Rough figures, taken from calculations and perturbed at random.

For 1L-InSe/1L-W₀.₅Mo₀.₅S₂, we find the approximate r2SCAN+rVV10 with HSE06 band edges E_c(InSe) - E_c(Mo₀.₅W₀.₅S₂) to be about -0.2 eV.
Within the approximate HSE06 approximation, the pair binding energy (Fermi energy at the conduction band edge, isolated defects minus complex) for a vacancy–lithium defect pair (Va_Hf–Liᵢ) in monoclinic hafnium oxide (remark: the atom fills the vacancy; v_Hf(-4) may not be converged; some electrons of Li_i(-1) may be the host's own) takes the value about 3.9 eV.
For the pair binding energy (neutral pair from neutral constituents, isolated defects minus complex) of Ca on Al's site next to Ca on Al's site in alpha-Al2O3 (R-3c), approximate HSE06 yields about 0.79 eV.
Approximate HSE06 predicts the (+2/+1) thermodynamic transition level below the conduction band edge for a fluorine–lanthanum defect pair (FO–LaHf) in HfO₂ (hafnium oxide) (#29) (remark: the host may rearrange around F_O–La_Hf(+2)) to be 5.91 eV.
The table lists the approximate HSE06 acceptor ionization energy (0/-1) for a gallium–fluorine defect pair (Ga_In–Fᵢ) in c-indium oxide (remark: Ga_In–F_i can rearrange into a lower defect) as about 1.13 eV.
[approximate HSE06 + SOC] The E_v(AlSb) - E_v(Hg₀.₀₆₂₅Mg₀.₉₃₇₅Se₀.₈₁₂₅Te₀.₁₈₇₅) for AlSb/Hg0.0625Mg0.9375Se0.8125Te0.1875 on InAs(110) is about 1.86 eV.
Entry for Se replacing As or P at the interface of In₀.₅Ga₀.₅As grown on InP(001) (2D concentration of 1.43×10¹⁴ atoms per cm²): approximate r2SCAN ΔE_seg (InP bulk → interface) = -0.02 eV.
The upper-bound migration barrier for 3D percolation for migration of the phosphorus interstitial in BeO (beryllium oxide) (#186, wurtzite, +5 charge state) (remark: In r2SCAN another form that isn't compact lies up to 0.1 eV below the one that the barrier counts from), according to approximate r2SCAN, is 3.59 eV.
If you need the ΔE_seg (In₀.₅Ga₀.₅As bulk → interface) for cadmium incorporated on aluminum, gallium or indium sites at the interface between In₀.₅Al₀.₅As and the In₀.₅Ga₀.₅As(001) substrate (2D concentration of 1.44×10¹⁴ atoms per cm²), approximate HSE06 gives 0.06 eV.
Turning to a carbon–scandium defect pair (CO–ScHf) in HfZrO₄ (HZO) (#7, compositionally ordered alloy), the approximate r2SCAN lowest energy found at a separation of 4.24 Å relative to the nearest-neighbor pair (charge state -3) amounts to about -0.28 eV.
For Zn_Ge at the GaAs/Ge(110) heterointerface (2D concentration of 1.46×10¹⁴ atoms per cm²), approximate r2SCAN gives the ΔE vs. main interface site (substitutional, Ge atomic layer 4) as 0.1 eV.
Density functional theory with approximate r2SCAN puts the ΔE_m for 3D migration for migration of the vanadium interstitial in CdTe (cadmium telluride) (#216, zinc-blende, +2 charge state, unpaired electrons: 3) (remark: The search reached its limit of time before it had tried every likely hop, so a lower path is likelier than usual; By the program's test, r2SCAN's top is a crossing of two electronic states, and not a smooth saddle) at about 0.57 eV.
